Surrogate-model predictions

- zinc-blende CdTe, Mo_Cd-Sb_Cd pair: ML-estimated HSE06 pair binding energy (Mo_Cd(+1) + Sb_Cd(+1) → Mo_Cd–Sb_Cd(+2)) -0.18 eV
- cubic GaAs, nearest-neighbour configuration of the Re-on-Ga substitution and one Li atom in an interstitial position: ML-predicted HSE06 complex binding energy, Re_Ga(+1) + Li_i(+1) → Re_Ga–Li_i(+2) -0.19 eV
- quartz-type GeO2, first-neighbour pair formed by interstitial Ge and one Nb atom in place of a host Ge atom: surrogate HSE06 complex binding energy, Nb_Ge(+1) + Ge_i(+2) → Nb_Ge–Ge_i(+3) -1.18 eV
- 2H-WS2, Al on W's site next to Si on W's site: estimated HSE06 pair binding energy at total charge -3 -0.31 eV